# Values estimated by a neural network (not simulated directly)

Crystal & Space group & Theory & Elastic constant C13 [GPa] \\
\hline
GaRhRu₂ & No. 11 & ML-DFT-r2SCAN & 173 \\
C₃CsMnO₃S₃ & No. 14 & ML-DFT-r2SCAN & 7 \\
Al₄Fe₃NdO₁₂ & No. 155 & ML-r²SCAN+U & 125 \\
Ga₂InSc & No. 187 & ML-DFT-r2SCAN & 48 \\
Fe₂NSc₂Sn₂ & No. 12 & ML-DFT-r2SCAN & 60 \\
NS₃Sc₃ & No. 176 & ML-r²SCAN+rVV10 & 45 \\
Co3Al2Ge2 & Immm & ML-DFT-r2SCAN & 101 \\
AlCa₃ & No. 51 & ML-DFT-r2SCAN & 15 \\